Machine-learning estimates, not calculations

crystal & theory & remark & work of separation [J/m²] \\
\hline
Im-3m Cs(110) deposited on Pm-3m Ni3Si(111) & ML-r²SCAN+rVV10 & - & 1.17 \\
Fm-3m Ag(100) deposited on R-3m Tl2O(0001) & ML-r²SCAN+rVV10 & this method failed a lab check: work of separation & 0.97 \\
R-3 CaPdF6(01-12) deposited on Cm AlGa3N4(010) [wurtzite (11-20)] & ML-r²SCAN+rVV10 & - & 1.45 \\
Pm-3m BaMoO3(100) on Pm-3m SrHg(100) & ML-r²SCAN+rVV10 & - & 2.66 \\
CuPd(110) on Pd2Si(10−11) (Fe2P structure) & ML-r²SCAN+rVV10 & this method has passed no lab check, and failed one on pairs that react & 3.1 \\
P4/mmm FePt(100) deposited on P-3m1 Ge2As2Te5(0001) & ML-r²SCAN+rVV10 & this method failed a lab check: work of separation & 1.83 \\
I41/amd Sn(110) deposited on F-43m BP(111)A & ML-r²SCAN+rVV10 & this method failed a lab check: work of separation & 1.54 \\
Pd(111)–GeO2(0001) (quartz structure) interface & ML-r²SCAN+rVV10 & this method failed a lab check: a work of adhesion's change between two substrates & 0.59 \\